Output of a DFT surrogate:

Calculations on La3TlN (space group Pm-3m, cubic) with ML-DFT (r2SCAN) yield a colour parameter L* of 78.4. With ML-DFT (r2SCAN), we obtain for Yb3ZrScRh3 (space group Pm-3m) a colour parameter L* of 76.3. Calculations on LuNiB4 (space group I4/mmm, tetragonal) with ML-DFT (r2SCAN) yield a colour parameter L* of 74.5. With ML-DFT (r2SCAN), we obtain for MgTaCoRu (space group F-43m) a colour parameter L* of 76.6. Calculations on YScCu2Zn (space group Imm2, orthorhombic) with ML-DFT (r2SCAN) yield a colour parameter L* of 81.1. Calculations on BaCaN (space group F-43m, cubic) with ML-DFT (r2SCAN) yield a colour parameter L* of 53.5. With ML-DFT (r2SCAN), we obtain for La2Pd4Au3 (space group C2/m, monoclinic) a colour parameter L* of 74.4. With ML-DFT (r2SCAN), we obtain for La2GeZn7 (space group P-4m2) a colour parameter L* of 80.0.